Crystal & Symmetry & System & Functional & Remark & Result \\
\hline
CdTeO4 & Pbcn & V_O, optimal growth conditions for forming the defect & ML-r²SCAN with HSE06 band edges & further charges may be stable & formation energy for E_F in the middle of the band gap 0.59 eV \\
Nb4VB6 & Cmmm & (110) surface plane & ML-DFT-r2SCAN & - & surface energy per unit area 3.52 J m⁻² \\
MgBe5SiN5 & P312 & - & ML-DFT-r2SCAN & - & hole mass 1.50 m₀ \\
film of Os(0001) on lithiophosphate-structured Li3PO4(110) & - & - & ML-r²SCAN+rVV10 & this method failed a lab check & work of separation W_sep 0.67 J m⁻² \\